Estimated by a model fitted to DFT

| Formula | Method | Remark | Work of separation [J/m²] |
|---|---|---|---|
| ZrSi2(001) [Cmcm]/ZrO2(11-1) [P2_1/c] | surrogate r²SCAN+rVV10 | this method failed a lab check: work of separation | 1.26 |
| P63/mmc AuSn(10-11) on I4/mmm Rb2HgO2(001) | surrogate r²SCAN+rVV10 | this method failed a lab check: work of separation | 0.45 |
| Bi2GeO5(100) [Cmc2_1]/GaN(11-20) [P6_3mc] | surrogate r²SCAN+rVV10 | - | 2.66 |
| Cmcm TaB(010) on Pm-3m HoTl(111) | surrogate r²SCAN+rVV10 | - | 3.54 |